Machine-learning estimates

According to ML-r²SCAN+rVV10 with HSE06 band edges, a vacant oxygen site in Nb₂Ge₂O₁₁ (space group R3̄m) (growth conditions most conducive to defect formation) (remark: further charges may be stable) has a formation energy with the Fermi level at midgap of 0.70 eV.
At the ML-r2SCAN meta-GGA level, a single manganese impurity atom in copper shows an enthalpy of dissolution of the solute from its elemental form of 0.16 eV.
According to ML-r²SCAN with HSE06 band edges, Si(110) contacted by V₃Ge, with interfacial Be (remark: this method failed a lab check) has a Schottky barrier height for electrons of 0.43 eV.
According to ML-r²SCAN+rVV10, averaged at 300 K, Bi₂HfO₄S (space group P2₁/c) has an average hole effective mass of 0.97 m_0.
At the ML model of the study of adsorption in HSE06 (starting from r²SCAN's structures) level, the (100) surface of Ni3CoSi8 (space group P4/mmm) shows an adsorption energy E_ads of CO calculated with the HSE06 hybrid functional of -1.17 eV.
According to ML-r²SCAN+rVV10 with HSE06 band edges, P63/mmc AlTi4N3(0001) on P-3c1 Mg4Nb2O9(0001) (remark: this method failed a lab check) has a Schottky barrier height for electrons of 0.45 eV.
At the ML-r²SCAN+rVV10 level, KZnPuTe₃ (potassium zinc plutonium telluride) (space group Cmcm) shows a G of 13.3 GPa.
According to ML-r2SCAN meta-GGA, Sr4HfO6 (space group R-3c) (at 300 K) has an isotopically pure lattice thermal conductivity of 2.75 W/mK.